A fitted model's guesses for known or invented materials:

ML-DFT (r2SCAN) predicts that Sr13Zn3SnGe2 (#71) has a plasma frequency of 1.43 eV.

ML-DFT (r2SCAN) predicts that yttrium pyrogermanate (#15) has an orientation-averaged linear expansion coefficient α(300 K) of 2.5 ppm/°C.

ML-r2SCAN+rVV10 gives Fm-3m KI(100) on P4/mmm TlAlF4(001) (remark: this method failed a lab check) an interface separation energy of 0.21 J/m^2.

ML-DFT (r2SCAN) predicts that Ag with I in solid solution (600 K) has a segregation free energy at grain boundaries (ΔF_seg) of -0.63 eV.

ML-DFT (r2SCAN) predicts that TiPt3 (Pm-3m) has an orientation-averaged linear expansion coefficient α(300 K) of 9.3 ppm/°C.

ML-DFT-PBEsol gives Li13Sn5 (#164) a ρ(300 K) of 22.7 μΩ-cm.

ML-DFT (r2SCAN) gives the (021) surface of CaHf7S12 (#65) an E_vac − EF of 3.87 eV.

ML-r2SCAN+rVV10 gives single-layer zirconium nitride chloride supported on ruthenium(10-11) an energy per unit area to separate the interface into unrelaxed slabs of 0.52 J/m^2.

ML-DFT (r2SCAN) predicts that Na0.64W0.2Si0.16O1.24 glass (remark: a learned potential made the glass) has a static dielectric constant ε0 of 7.7.

ML-hybrid DFT (HSE06) predicts that C6H7FO4 (P21) has an estimated E_gap of 6.06 eV.

ML-DFT (r2SCAN) gives the (211) surface of ZrTiV (#74) an E_vac − EF of 3.70 eV.

ML-DFT (r2SCAN) predicts that UTaC2 (R-3m) has an orientation-averaged linear expansion coefficient α(300 K) of 5.3 ppm/°C.

ML-HSE06 + spin-orbit coupling predicts that the interface of Ga0.8125Al0.1875N with Al0.6875In0.3125N (substrate: AlN(0001)) (remark: this method failed a lab check) has a valence band lineup (Al0.1875Ga0.8125N measured from In0.3125Al0.6875N) of -0.20 eV.

ML-DFT (r2SCAN) predicts that the (210) surface of CuPt3S4 (#84) has a valence band maximum below the vacuum level of 5.57 eV.

an ML model of a dielectric-dependent hybrid + spin-orbit coupling predicts that the interface of lead titanate with calcium zirconate (substrate: CaZrO3(001)) (remark: this method failed a lab check) has a conduction band lineup (CaZrO3 measured from PbTiO3) of 2.33 eV.

ML-DFT (r2SCAN) gives the Zr–Si exchange defect in zirconium monosilicide (#60) (charge: 0) a formation energy of a pair of neighbouring anti-site defects of 5.34 eV.

ML-r2SCAN+rVV10 gives BaZnGeS4 (#40) an estimated E_gap of 2.75 eV.

ML-hybrid DFT (HSE06) predicts that N on O's site in SrY2O4 (Cmcm) (remark: further charges may be stable) has a (+1/0) defect level above the top of the valence band of 0.99 eV.

ML-DFT (r2SCAN) predicts that the (10-10) surface of Ba3Mg9Hg2Au5 (#150) has a surface formation energy of 0.68 J/m^2.

an ML model of a dielectric-dependent hybrid + spin-orbit coupling predicts that BiAl0.5Lu0.5O3/Ca0.5Pb0.5SnO3 on KTaO3(001) (remark: this method failed a lab check) has a valence band lineup (BiAl0.5Lu0.5O3 measured from Ca0.5Pb0.5SnO3) of -0.07 eV.

ML-r2SCAN+rVV10 predicts that the (210) surface of Fr2NaAlH6 (#225) has a surface formation energy of 0.39 J/m^2.

ML-DFT (r2SCAN) predicts that MgCuAgHgF10 (#4) has an ε∞ of 4.04.

ML-r2SCAN+rVV10 predicts that ordered Rb0.2K0.8At (#71) has a heat of formation of -1.49 eV atom⁻¹.

ML-DFT (r2SCAN) gives Ti6AuGa (#200) a G-modulus of 78 GPa.